Estimated by a model fitted to DFT

P on Al's site next to Ti on Al's site in α-Al2O3 was studied in ML-HSE06, where its pair binding energy for a Fermi level at the valence band's top equals -0.6 eV.